Rough figures, taken from calculations and perturbed at random

Ga2O3, interstitial N atom with charge +1, β-phase, unpaired electrons: 2 by approximate r2SCAN (remark: If the spin changes on the way, to 0 unpaired electrons, the barrier in r2SCAN could be as low as 1.16 eV, or lower if opposite spins part; If the spin changes on the way, to 0 unpaired electrons, the barrier in HSE06 could be as low as 1.17 eV, or lower if opposite spins part; In r2SCAN, in the smaller cell, this record's own spin lies at only 1.11 eV at the highest saddle of the path with 0 unpaired electrons) → energy barrier for diffusion (excluding formation) (along [0 1 0]) 1.45 eV
monoclinic HfO2 (P21/c), substitutional Zr on the Hf sublattice beside Ti on the Hf site by approximate HSE06 → binding energy of the pair in charge state +1 -0.04 eV
Ge (Fd-3m), interstitial N in charge state -1, diamond-cubic by approximate r2SCAN (remark: At the lowest form or the saddle a carrier is only weakly bound, and spreads over much of the supercell) → kinetic barrier to long-range diffusion (in all three dimensions) 0.65 eV
bulk hexagonal BN, nearest-neighbour pair of the Si_B substitutional defect and a single N vacancy by approximate HSE06 → fixed-charge binding energy (q = +1) 2.44 eV
silicon, Ge on Si's site next to interstitial Li by approximate HSE06 → binding energy with the Fermi level at the conduction band's bottom 0.26 eV
zircon, ZrSiO4, F on O's site next to Y on Zr's site by approximate HSE06 (remark: the host may rearrange around F_O–Y_Zr(-2); the host may rearrange around F_O(-1)) → energy released by the reaction F_O(-1) + Y_Zr(-1) → F_O–Y_Zr(-2) -0.06 eV
bixbyite In2O3 (Ia-3), vacancy left by a missing O atom directly beside a vacancy left by a missing In atom by approximate HSE06 (remark: the host may rearrange around v_In–v_O(+2)) → binding energy with the Fermi level at mid-gap 1.44 eV
HfZrO4 (Pc), C on O's site next to C on O's site, an ordered alloy by approximate HSE06 (remark: a level of C_O–C_O may be missing) → binding energy of the neutral pair 5.33 eV